Surrogate-model predictions for known or invented materials:

At the ML-r2SCAN level, BRuP (F-43m, #216) shows a R at λ = 650 nm of 49.7 %.
At the ML-r2SCAN level, In<sub>7</sub>Zn (I4/mmm, #139) shows a R at λ = 650 nm of 90.2 %.
According to ML-r2SCAN+rVV10, BaSr2AlZnSi2 (R-3m) has a R at λ = 650 nm of 38.7 %.
At the ML-r2SCAN level, Zn<sub>2</sub>CrGa<sub>6</sub>W<sub>4</sub> (F-43m, #216) shows a R at λ = 650 nm of 53.4 %.
According to ML-r2SCAN, Ca<sub>3</sub>Ag<sub>2</sub>Sn<sub>4</sub> (I4/mmm, #139) has a R at λ = 650 nm of 51.0 %.
At the ML-r2SCAN level, La<sub>12</sub>Fe<sub>3</sub>W (P6<sub>3</sub>/mmc, #194) shows a R at λ = 650 nm of 64.1 %.
According to ML-r2SCAN, Au<sub>2</sub>Sb<sub>3</sub>V<sub>2</sub> (C2/m, #12) has a R at λ = 650 nm of 55.0 %.
According to ML-r2SCAN, LaCaZn (P3m1, #156) has a R at λ = 650 nm of 63.8 %.
According to ML-r2SCAN, Ca<sub>4</sub>PdGa<sub>3</sub> (P4/mmm, #123) has a R at λ = 650 nm of 72.2 %.
At the ML-r2SCAN+rVV10 level, In<sub>2</sub>Sn<sub>3</sub>Sb<sub>3</sub>As<sub>3</sub> (Pmma, #51) shows a R at λ = 650 nm of 50.7 %.
At the ML-r2SCAN level, Ir2Zn6Be (Fm-3m) shows a R at λ = 650 nm of 52.0 %.
At the ML-r2SCAN+rVV10 level, Ba<sub>3</sub>Cu<sub>2</sub>Bi<sub>3</sub> (C2/m, #12) shows a R at λ = 650 nm of 41.7 %.
At the ML-r2SCAN level, La<sub>2</sub>AuGa<sub>3</sub> (P6/mmm, #191) shows a R at λ = 650 nm of 47.9 %.
At the ML-r2SCAN level, La<sub>2</sub>Au<sub>4</sub>Ge<sub>3</sub> (Cmce, #64) shows a R at λ = 650 nm of 57.3 %.
According to ML-r2SCAN+rVV10, AlSn<sub>2</sub>Bi (Fm-3m, #225) has a R at λ = 650 nm of 81.7 %.
According to ML-r2SCAN, ZrAgInGa (Pmmm, #47) has a R at λ = 650 nm of 50.7 %.
According to ML-r2SCAN, La6RuIr5 (Immm) has a R at λ = 650 nm of 58.2 %.
At the ML-r2SCAN level, Lu3GeSi4 (Imma) shows a R at λ = 650 nm of 58.0 %.
According to ML-r2SCAN, Sr<sub>2</sub>Ag<sub>3</sub>InGe<sub>4</sub> (P4/nmm, #129) has a R at λ = 650 nm of 47.8 %.
According to ML-r2SCAN, Y2ZrMn2 (Immm) has a R at λ = 650 nm of 56.3 %.
According to ML-r2SCAN, YMg<sub>13</sub>CrAg<sub>2</sub> (P4/mmm, #123) has a R at λ = 650 nm of 73.6 %.
According to ML-r2SCAN, SrIn<sub>13</sub> (Fm-3c, #226) has a R at λ = 650 nm of 82.6 %.
At the ML-r2SCAN level, BaMgGa<sub>2</sub>Al (C2/c, #15) shows a R at λ = 650 nm of 54.9 %.
According to ML-r2SCAN, La<sub>2</sub>TaRh<sub>3</sub> (Immm, #71) has a R at λ = 650 nm of 54.1 %.